Surrogate-model predictions

Compound & Functional & Remark & Ideal work of separation [J/m2] \\
\hline
Os(0001) with a TaO2(100) overlayer & surrogate r²SCAN+rVV10 & - & 2.25 \\
Fe(100) with a Ru7B3(10-10) overlayer & surrogate r²SCAN+rVV10 & - & 4.58 \\
Ba2ZrO4(001) with a K(110) overlayer & surrogate r²SCAN+rVV10 & this method failed a lab check: work of separation & 0.29 \\
I41/amd Sn(100) on P-3m1 Zr5Te6(10-11) & surrogate r²SCAN+rVV10 & - & 0.76 \\
V3Si(100) with a MoP(10-10) overlayer & surrogate r²SCAN+rVV10 & - & 4.36 \\
ErMg(100) with a Co2Al9(001) overlayer & surrogate r²SCAN+rVV10 & - & 2.98 \\
LiI(110) with an YIr2(110) overlayer & surrogate r²SCAN+rVV10 & this method failed a lab check: work of separation & 1.12 \\
Al(100) with a TaB2(10-12) overlayer & surrogate r²SCAN+rVV10 & - & 3.01 \\
Fm-3m ZrO2(111) on Pnma BaBr2(001) & surrogate r²SCAN+rVV10 & - & 0.58 \\
NiCl2(0001) with a VB2(10-11) overlayer & surrogate r²SCAN+rVV10 & this method failed a lab check: work of separation & 0.36 \\
MoB(001) with a NbIr(110) overlayer & surrogate r²SCAN+rVV10 & - & 5.38 \\
CaI2(0001) with an YGe3(001) overlayer & surrogate r²SCAN+rVV10 & this method failed a lab check: work of separation & 0.28 \\
NdSe(100) with a Ti2C(100) overlayer & surrogate r²SCAN+rVV10 & - & 1.9 \\
InI(111) with a BaSnO3(100) overlayer & surrogate r²SCAN+rVV10 & - & 0.83 \\
Ta2N(11-2-1) with a BaAg5(10-10) overlayer & surrogate r²SCAN+rVV10 & - & 2.26 \\
Mg2Si(111) with a V3Sb(111) overlayer & surrogate r²SCAN+rVV10 & this method failed a lab check: work of separation & 2.05 \\
P-3m1 CaI2(0001) on C2/c BiO2(100) & surrogate r²SCAN+rVV10 & - & 0.17 \\
V(110) in contact with VSi2(0001) & surrogate r²SCAN+rVV10 & this method has passed no lab check, and failed one on pairs that react & 5.09 \\
Pb(111) on VN(001) (rock salt structure) & surrogate r²SCAN+rVV10 & this method has passed no lab check, and failed one on pairs that react & 0.89 \\
P63/m Nb3Se4(10-10) on P4132 Nb3Al2C(110) & surrogate r²SCAN+rVV10 & - & 2.14 \\
AgI(100) with a TiN(100) overlayer & surrogate r²SCAN+rVV10 & this method failed a lab check: work of separation & 0.5 \\
Pm-3m TiRe(100) on I4/mcm Ba3SiO5(001) & surrogate r²SCAN+rVV10 & this method failed a lab check: work of separation & 1.62 \\
TaMoN(001) with a β-W(100) overlayer & surrogate r²SCAN+rVV10 & - & 3.17 \\
P63/mmc Ti3SiC2(0001) on P63mc CdS(10-10) & surrogate r²SCAN+rVV10 & this method failed a lab check: work of separation & 2.56 \\